# ML estimates

Crystal, Space group, Case, Theory, Isotopically pure lattice thermal conductivity [W/(m K)]
BeMg(TeO4)2, #14, at a temperature of 300 K, ML-r2SCAN, 13.6